# Neural-network predictions for known or invented materials

With ML-r2SCAN with HSE06's shift, we obtain for amorphous N56B23Ti18Al3 oxide (remark: a learned potential made the glass; this method failed a lab check) a predicted Tauc gap of 4.13 eV.
Calculations on monolayer ZrS2 on Ta2Se with ML-r2SCAN+rVV10 with HSE06 band edges (remark: this method failed a lab check) yield an electron barrier of 0.26 eV.
Calculations on Sc4Co2Au (R-3m) with ML-DFT-r2SCAN yield a plasma frequency of 2.91 eV.
With ML-r2SCAN+rVV10 with HSE06 band edges, we obtain for N replacing Se (N_{Se}) in lead diselenide (Pa-3) (remark: further charges may be stable) a transition level above valence band (0/-1) of 0.00 eV.
Calculations on P63/mmc Ti2AlC(0001) on Fd-3m La2Zr2O7(110) with ML-r2SCAN+rVV10 with HSE06 band edges (remark: this method failed a lab check) yield an electron barrier of 1.34 eV.
Calculations on a Ge interstitial (Ge_{i}) in PaMn3Tl3Ge7Te14 (R3m) with ML-DFT-HSE06 (remark: further charges may be stable) yield a transition level above valence band (0/-1) of 0.70 eV.
With ML-DFT-r2SCAN, we obtain for Mg2Pt4Ca3 (Cmce) a plasma frequency of 3.27 eV.
With ML-DFT-r2SCAN, we obtain for the interface between crystalline HfTiC2 and ZrO2 (remark: a learned potential made the glass) a unrelaxed work of separation of 2.05 J/m².
Calculations on the (10-11) surface plane of Cs2Y (P63/mmc) with ML-DFT-r2SCAN yield a work function of 2.02 eV.
Calculations on OsGaSe (P21/c) with ML-r2SCAN+rVV10 yield a shear modulus of 90 GPa.
With ML-DFT-HSE06, we obtain for SrHf2Nb2S2O16 (P21/c) an electronic permittivity of 3.30.
With ML-r2SCAN with HSE06's shift, we obtain for amorphous Zr17.9Y9.8La8.7O63.6 (remark: a learned potential made the glass; this method failed a lab check) a predicted Tauc gap of 5.23 eV.
Calculations on orthorhombic RuSb2 (010) on rhombohedral Ga2O3 (0001) with ML-r2SCAN+rVV10 (remark: this method failed a lab check) yield a work of separation of 0.55 J/m².
With ML-r2SCAN+rVV10, we obtain for amorphous SiB1.381 (2.815 g/cm3) (remark: a learned potential made the glass) a formation energy of 0.30 eV/atom.
Calculations on the interface of GaAs with In0.1875Al0.6875Ga0.125P, pseudomorphic on AlSb0.36P0.64(001) with ML-HSE06 with spin–orbit coupling (remark: this method failed a lab check) yield an electron barrier from the first layer into the second of -0.02 eV.
Calculations on CsPdBr3 (P4122) with ML-DFT-r2SCAN yield a predicted band gap of 1.64 eV.